Estimates, from a fitted model

For each compound: ML-estimated Debye temperature [K]; ML-estimated bulk modulus B [GPa]
Fe0.26Au0.74: 184, 155
SrCu2: 222, 48.9
AsPd8: 242, 171
Gd3Cr3H2C5: 457, 146
TiGePt2 [Fm-3m]: 189, 194
BaMn4P8: 478, 96
YAsPd: 285, 108
Co3AsS6: 377, 74
CsTa(GeO3)3: 360, 71
monoclinic Na3Zn2PO6 [C2/m]: 410, 68
Ag12Bi4S13: 135, 33.1
P7Au: 313, 47.6
YGe2: 282, 76
PrZn2Ge2: 299, 75
Ta3Mn: 303, 222
SbAu2: 166, 105
SrNiSb: 237, 58
TbAg2As2: 233, 77
PrGe4N12: 462, 84
InNbMn2: 334, 114
LiTe: 195, 22.7
Ba0.01Ca0.99Ni2As2: 311, 82
RbCo6P4 [P-6m2]: 425, 133
Ba2Ga3As3: 240, 42.9